Within ML-r2SCAN+rVV10, the (011) surface of Cd2Ge5Pb3Se4S6 (Pmc21) is found to have a surface energy σ of 0.5 J/m².
Within ML-r2SCAN+rVV10, the Ga4 P3 S6 Se8 Zr1(10-1) surface (P2<sub>1</sub>/c) is found to have a surface energy σ of 0.2 J/m².
Within ML-DFT-r2SCAN, the Na3 Np1 Rh2 S6(152) surface (C2/m) is found to have a surface energy σ of 0.6 J/m².
the Al4 C3 La1 N1(152) surface (Cm) was studied in ML-DFT-r2SCAN, where its surface energy σ equals 1.5 J/m².